# Estimates from a network trained on simulations for known or invented materials (not calculations)

Formula  Space group  System  Functional  Remark  Result
Cu₂Gd₂GeNd₂O₁₀  #148  -  ML-r2SCAN+U  -  enthalpy of formation -2.78 eV atom⁻¹
FeLaO₆SnZn  #7  -  ML-r2SCAN+U and HSE06  -  ε_∞ 4.44
AsBaFMg  #14  vacant Ba site (Va_Ba), growth conditions most conducive to defect formation  ML-r2SCAN with HSE06 band edges  further charges may be stable  defect formation energy at mid-gap 2.00 eV
K₂Se₃Sn  #2  vacant Se site (Va_Se)  ML-r2SCAN+rVV10 with HSE06 band edges  further charges may be stable  (+1/0) donor level above the valence band 0.67 eV